Estimates, from a fitted model

Columns: ML-estimated volume per atom V₀ [Å³]; ML-estimated shear modulus [GPa]; ML-estimated point of fusion [K]; ML-estimated characteristic Debye temperature [K]; ML-estimated thermal conductivity [W/(m K)]
MgZn4Se4Cl2O12 = 15.32, 21.6, 980, 300, 1.45
KH<sub>4</sub>C<sub>3</sub>ClO<sub>4</sub> = 11.97, 7.9, 490, 280, 1.68
Sr<sub>8</sub>La<sub>4</sub>K<sub>3</sub>N<sub>5</sub> = 36.7, 7.6, 1100, 150, 15.5
NaLaSe<sub>2</sub>O<sub>8</sub> = 13.70, 28.9, 1100, 350, 2.01
Cu<sub>2</sub>CoSnTe<sub>4</sub> (No. 121) = 27.0, 20.3, 920, 210, 2.72
AuIO = 22.7, 12.7, 720, 140, 1.31
Er2MnO4 = 13.71, 61, 2200, 390, 3.86
Al3O4 = 8.61, 156, 2200, 1000, 30.0
Ba<sub>2</sub>Ca<sub>0.9</sub>Cu<sub>2.14</sub>O<sub>8</sub>Tl<sub>1.9404</sub>Ag<sub>0.0196</sub> = 14.51, 47.2, 1500, 320, 1.79
NaCu<sub>4</sub>P<sub>3</sub>O<sub>12</sub> = 11.26, 40.6, 1200, 460, 2.68
Ca<sub>2</sub>LuIO<sub>3</sub> = 18.13, 35.6, 2000, 290, 2.88
RbPF<sub>7</sub> = 15.01, 6.8, 420, 200, 1.46
Li<sub>2</sub>TiSi<sub>4</sub>H<sub>4</sub>O<sub>13</sub> = 10.90, 36.4, 980, 550, 2.50
TbCeI<sub>4</sub> = 37.2, 10.2, 1100, 130, 0.83
Mn<sub>0.25</sub>Mg<sub>0.75</sub>C<sub>5</sub>BrO<sub>5</sub> = 17.76, 9.8, 730, 270, 3.22
LaBiPRhO<sub>7</sub> = 13.41, 42.2, 1600, 340, 1.54
Rb<sub>2</sub>TaF<sub>7</sub> (No. 15) = 16.86, 10.9, 730, 200, 1.07
Ni<sub>2</sub>W<sub>3</sub>C<sub>4</sub> = 10.15, 155, 2000, 470, 18.4
BH2NBr2 = 17.47, 6.9, 430, 190, 1.50
Ba<sub>2</sub>Mg<sub>2</sub>Bi<sub>2</sub>O = 28.2, 27.0, 1400, 210, 1.21
RbMo6S8 = 20.0, 28.0, 1500, 260, 2.45
LiZn<sub>4</sub>Mo<sub>2</sub>N<sub>7</sub> = 12.50, 53, 1500, 450, 6.7
Mn<sub>2</sub>AsO<sub>5</sub> = 12.32, 40.3, 1500, 420, 3.39
NaH6Br0.1Cl0.9O5 = 10.36, 9.7, 450, 330, 1.07
Ho<sub>3</sub>AsON<sub>4</sub> = 13.20, 82, 1900, 410, 3.45
Cs<sub>2</sub>FeF<sub>5</sub>·H<sub>2</sub>O = 16.52, 10.3, 670, 210, 1.08
Fe<sub>2</sub>Al<sub>5</sub>Rh<sub>3</sub> = 13.10, 100, 1800, 510, 31.8
SrLa2ZnS5 = 23.1, 33.8, 1700, 290, 1.02
K<sub>2</sub>RbYTeC<sub>2</sub>O<sub>9</sub> = 15.64, 20.5, 1200, 300, 1.07
La<sub>10</sub>Fe<sub>5</sub>Cl<sub>4</sub> = 27.4, 18.3, 1100, 190, 1.41
As<sub>3</sub>Ge<sub>3</sub>Ir = 19.22, 64, 1200, 350, 5.5
RbHo(MoO<sub>4</sub>)<sub>2</sub> = 16.16, 22.2, 1400, 270, 2.43